Surrogate-model predictions

| crystal | symmetry | case | theory | remark | result |
|---|---|---|---|---|---|
| GaN | - | pair made of a vanadium interstitial defect and Ca at the Ga position | ML-estimated HSE | shallow levels aren't counted | (+1/0) CTL above the VBM 2.61 eV |
| low quartz (SiO2) | - | complex of a copper interstitial and a sodium interstitial | ML-HSE06 | shallow levels aren't counted | thermodynamic +3/+2 level above the valence band 0.91 eV |
| θ-Al2O3 | - | nearest-neighbor pair of a H_i interstitial and Si replacing an O atom | surrogate HSE06 | shallow levels aren't counted | +3/+1 level relative to the VBM 2.16 eV |
| rutile SnO2 | P42/mnm | complex of a C_O substitution and a vacant oxygen site | estimated HSE06 | shallow levels aren't counted | +6/+4 ionization level above the VBM 0.98 eV |
| 4H-SiC | - | B_C-Pt_C pair | ML-HSE06 | shallow levels aren't counted | transition level for +3/+2 relative to the VBM 0.4 eV |
| hafnon (HfSiO4) | - | one Ga atom in place of a host Si atom directly beside the Be-on-Si substitution | estimated HSE06 | shallow levels aren't counted | (+1/0) level measured from the valence band maximum 0.49 eV |
| HfO2 | Pca21 | B atom occupying a Hf site next to Ta replacing a Hf atom | ML-HSE06 | shallow levels aren't counted | +1/0 thermodynamic level (from VBM) 1 eV |
| monoclinic ZrO2 | - | Ni_i interstitial beside an extra, interstitial hydrogen atom | ML-estimated HSE06 | shallow levels aren't counted | ε(+2/+1) above the valence band maximum 2.85 eV |